Output of a DFT surrogate (not first-principles results)

At the ML-r²SCANh level, C15H16O4 in P21 (remark: without LO-TO splitting) shows a highest optical phonon frequency at Γ of 3187 1/cm.
At the ML-r2SCAN meta-GGA level, SnTiO3 in I-42m (remark: without LO-TO splitting) shows a highest optical phonon frequency at Γ of 776 1/cm.
According to ML-r2SCAN meta-GGA, NdScO<sub>3</sub> in #221 (remark: without LO-TO splitting) has a highest optical phonon frequency at Γ of 626 1/cm.
According to ML-r²SCAN+rVV10, BeLaAgTe<sub>3</sub> in #63 (remark: without LO-TO splitting) has a highest optical phonon frequency at Γ of 410 1/cm.
According to ML-r²SCANh, MgGa<sub>2</sub>GeP<sub>4</sub> in #31 (remark: without LO-TO splitting) has a highest optical phonon frequency at Γ of 407 1/cm.
According to ML-r2SCAN meta-GGA, Nd<sub>3</sub>V<sub>3</sub>Fe<sub>10</sub>Ge<sub>2</sub>Ir<sub>3</sub> in #5 (remark: without LO-TO splitting) has a highest optical phonon frequency at Γ of 336 1/cm.
At the ML-r²SCAN+U level, BaSnAlF<sub>7</sub> in #15 (remark: without LO-TO splitting) shows a highest optical phonon frequency at Γ of 636 1/cm.
At the ML-r2SCAN meta-GGA level, Cs<sub>4</sub>Mg<sub>2</sub>BiAsAuI in #1 (remark: without LO-TO splitting) shows a highest optical phonon frequency at Γ of 292 1/cm.
At the ML-r²SCAN+rVV10 level, AuClF<sub>6</sub> in #4 (remark: without LO-TO splitting) shows a highest optical phonon frequency at Γ of 746 1/cm.
At the ML-r²SCAN+U level, TiCrTeO<sub>6</sub> in #102 (remark: without LO-TO splitting) shows a highest optical phonon frequency at Γ of 783 1/cm.
At the ML-r²SCAN+U level, LiCrW<sub>2</sub>O<sub>8</sub> in #15 (remark: without LO-TO splitting) shows a highest optical phonon frequency at Γ of 938 1/cm.
At the ML-r2SCAN meta-GGA level, YMg<sub>30</sub>NiO<sub>32</sub> in #199 (remark: without LO-TO splitting) shows a highest optical phonon frequency at Γ of 661 1/cm.
According to ML-r2SCAN meta-GGA, Pb<sub>2</sub>Mg(BO<sub>3</sub>)<sub>2</sub> in #15 (remark: without LO-TO splitting) has a highest optical phonon frequency at Γ of 1266 1/cm.
At the ML-r2SCAN meta-GGA level, Sr<sub>2</sub>LaSO<sub>6</sub> in #14 (remark: without LO-TO splitting) shows a highest optical phonon frequency at Γ of 826 1/cm.
At the ML-HSE06 hybrid DFT level, SmInAl<sub>2</sub>O<sub>6</sub> in #11 (remark: without LO-TO splitting) shows a highest optical phonon frequency at Γ of 762 1/cm.
According to ML-PBEsol+U, RbEuO<sub>2</sub> in #166 (remark: without LO-TO splitting) has a highest optical phonon frequency at Γ of 433 1/cm.
According to ML-r2SCAN meta-GGA, BaInF₅ in C2/c (remark: without LO-TO splitting) has a highest optical phonon frequency at Γ of 517 1/cm.
According to ML-r²SCAN+rVV10, SrCl6F2 in P-1 (remark: without LO-TO splitting) has a highest optical phonon frequency at Γ of 478 1/cm.
At the ML-r2SCAN meta-GGA level, MoP<sub>2</sub>O<sub>6</sub> in #11 (remark: without LO-TO splitting) shows a highest optical phonon frequency at Γ of 1269 1/cm.
At the ML-HSEsol level, Ti2Mn2O11 in P-1 (remark: without LO-TO splitting) shows a highest optical phonon frequency at Γ of 1173 1/cm.
According to ML-r²SCAN+rVV10, Cs<sub>2</sub>SnGeBr<sub>6</sub> in #187 (remark: without LO-TO splitting) has a highest optical phonon frequency at Γ of 171 1/cm.
According to ML-r2SCAN meta-GGA, MnPtSi<sub>2</sub> in #11 (remark: without LO-TO splitting) has a highest optical phonon frequency at Γ of 439 1/cm.
According to ML-r²SCAN+U, LiMn(CO<sub>3</sub>)<sub>2</sub> in #2 (remark: without LO-TO splitting) has a highest optical phonon frequency at Γ of 1518 1/cm.
At the ML-r2SCAN meta-GGA level, TlMgB<sub>5</sub>O<sub>10</sub> in #12 (remark: without LO-TO splitting) shows a highest optical phonon frequency at Γ of 1474 1/cm.
According to ML-r2SCAN meta-GGA, ZnLuO₃ in R3m (remark: without LO-TO splitting) has a highest optical phonon frequency at Γ of 683 1/cm.
At the ML-r²SCAN+rVV10 level, Cs5SiP3 in Pnma (remark: without LO-TO splitting) shows a highest optical phonon frequency at Γ of 524 1/cm.
According to ML-r²SCAN+rVV10, Cs24At10I9Br5 in P1 (remark: without LO-TO splitting) has a highest optical phonon frequency at Γ of 128 1/cm.
According to ML-r²SCANh, TiHf<sub>2</sub>O<sub>6</sub> in #136 (remark: without LO-TO splitting) has a highest optical phonon frequency at Γ of 821 1/cm.
According to ML-r2SCAN meta-GGA, Ag<sub>3</sub>HfP<sub>7</sub> in #9 (remark: without LO-TO splitting) has a highest optical phonon frequency at Γ of 476 1/cm.
According to ML-r²SCAN+U, Rb2Sn(SO4)2·6H2O in P21/c (remark: without LO-TO splitting) has a highest optical phonon frequency at Γ of 3663 1/cm.
At the ML-r²SCAN+rVV10 level, Tl<sub>4</sub>Se<sub>3</sub> in #58 (remark: without LO-TO splitting) shows a highest optical phonon frequency at Γ of 170 1/cm.
According to ML-r²SCAN+rVV10, CdTe in F-43m (remark: without LO-TO splitting) has a highest optical phonon frequency at Γ of 136 1/cm.